Surrogate-model predictions

| Compound | Theory | Remark | Work of separation (WoS) [J m-2] |
|---|---|---|---|
| FeB-type ZrGe(001) grown on cubic Na2S(111) | surrogate r²SCAN+rVV10 | this method failed a lab check: work of separation | 0.7 |
| tetragonal SrTiN2(001) grown on rhombohedral NaErS2(0001) | surrogate r²SCAN+rVV10 | - | 0.74 |